Output of a DFT surrogate for known or invented materials (not calculations)

When osmium trioxide difluoride (space group P2₁/c) is calculated with ML-r2SCAN+rVV10, the electron effective mass m* is 6.2 m0.
When the amorphous SiO₂–Hf₃Cu interface is calculated with ML-r2SCAN meta-GGA (remark: a learned potential made the glass; this method failed a lab check), the WF_eff is 3.77 eV.
When LiCs2O4 (space group Fd-3m) is calculated with ML-r2SCAN, from the Fermi surface, the ⟨ω_p⟩ is 0.96 eV.
We ran ML-HSE06 hybrid DFT on Ni replacing Al in AlZnON (space group Pmc2₁) (remark: further charges may be stable) and found that its acceptor level (0/-1) above E_v is 1.81 eV.
When Li₃KGe₄B₄S₁₆ (space group I4̄) is calculated with ML-DFT (PBEsol), the shear modulus is 18.5 GPa.
We ran ML-r2SCAN with HSE06's shift on Ag₄₄Ga₂₄Te₃₂ glass (remark: a learned potential made the glass; this method failed a lab check) and found that its estimated Tauc gap is 0.99 eV.
When a (0 1 0) slab of HgMg₃Se₄ (space group Pmn2₁) (from the bulk band edges) is calculated with ML-r2SCAN+rVV10, the VBM depth below vacuum is 6.48 eV.
When vanadium(II) selenide (space group P4̄m2) is calculated with ML-r2SCAN+rVV10, the formation energy from the elements is -0.79 eV per atom.
When a ZrH contact on 4H-SiC (0001̄) is calculated with ML-r2SCAN with HSE06 band edges (remark: this method failed a lab check), the n-type Schottky barrier is 1.51 eV.
When In replacing Sn in SnMnS₃ (space group Pnma) is calculated with ML-r2SCAN+rVV10 with HSE06 band edges (remark: further charges may be stable), the acceptor level (0/-1) above E_v is 0.35 eV.
We ran ML-r2SCAN with HSE06 band edges on Dy replacing Ba in norsethite barium magnesium carbonate (space group R3̄c) (remark: further charges may be stable; 4f levels left out) and found that its donor level (+1/0) above E_v is 4.68 eV.
When single-layer α-In₂Se₃ (octahedral In down) in contact with NiSi₂ (110) is calculated with ML-r2SCAN+rVV10 with HSE06 band edges (remark: this method failed a lab check), the n-type Schottky barrier is -0.37 eV.